Rough figures, taken from calculations and perturbed at random

approximate r2SCAN gives As interstitial in charge state +5 in polar orthorhombic HfO2 a migration barrier (along [0 0 1]) of 2.57 eV.